Estimated by a model fitted to DFT

When a Ti3Al(0001)/NiSb2(010) stack is calculated with ML-estimated r2SCAN+rVV10, the separation work is 2.48 J m-2.

When P-6m2 TaN(10-10) on P42/mnm IrO2(110) is calculated with ML-estimated r2SCAN+rVV10, the separation work is 1.79 J m-2.